# Properties predicted by machine learning for real and hypothetical materials (not first-principles results)

[ML-r2SCAN on a learned potential's paths] calcium orthovanadate in R-3c, oxygen vacancy migration, ion charge: -2, path: the easiest: diffusion barrier = 0.36 eV
[ML-r2SCAN+rVV10] a-La–Zr–Si–O (21.4 at.% La, 8.5 at.% Zr, 7 at.% Si and 63.1 at.% O) (remark: a learned potential made the glass): ΔEf = -3.63 eV/atom
[ML-r2SCAN] CrSi on diamond(111): specific interfacial energy = 3.51 J m⁻²
[ML-r2SCAN+rVV10] a-GeTeSe (atomic ratio Ge:Te:Se = 29:14:57) (remark: a learned potential made the glass): ΔEf = -0.14 eV/atom
[ML-r2SCAN] Ga2Sn9Pt2O in P4/mmm: shear modulus = 16.4 GPa
[ML-r2SCAN] magnesium indium selenide in I-42m (remark: without LO-TO splitting): top zone-centre optical mode = 293 cm⁻¹
[ML-r2SCAN] mercurous molybdate in P21/c, neutral V(Mo) center, μ_Mo at the Mo-rich limit: defect formation enthalpy ΔHf = 10.68 eV
[ML-r2SCAN] Ra5Nb4O15(001) surface in C2/c: VBM depth below vacuum = 4.71 eV
[ML-r2SCAN on a learned potential's paths] BaSi2O2N2 in P21/c, Ba migration by the vacancy mechanism, charge: 3, path: the easiest: diffusion barrier = 1.07 eV
[ML-r2SCANh] NaAgTiS3 in Pnma: estimated Eg = 1.16 eV
[ML-r2SCAN+rVV10] InP (110) (F-43m)/PtSi (100) (Pnma) stack (remark: this method failed a lab check): ideal work of separation = 1.72 J m⁻²
[ML-r2SCAN+D3] a-GaGeTeSe (atomic ratio Ga:Ge:Te:Se = 27:7:55:11) (remark: a learned potential made the glass): formation energy E_f = -0.20 eV/atom
[ML-r2SCAN with HSE06 band edges] film of ScAu on AlGaN2 (10-10) (remark: this method failed a lab check): Ec − EF at the interface = 1.52 eV
[ML-HSE06+SOC] junction between ZnS and Hg0.3125Zn0.6875S0.9375Se0.0625, (001) orientation, at the in-plane lattice constant of ZnS0.4375Se0.5625 (remark: this method failed a lab check): valence band offset ΔEv (positive if lower in Hg0.3125Zn0.6875S0.9375Se0.0625) = -0.24 eV
[ML-HSE06] NaLiGdAgBr6 in R-3: estimated Eg = 4.44 eV
[ML-r2SCAN+rVV10] a-HfSiS (atomic ratio Hf:Si:S = 28:24:48) (remark: a learned potential made the glass): ΔEf = -1.02 eV/atom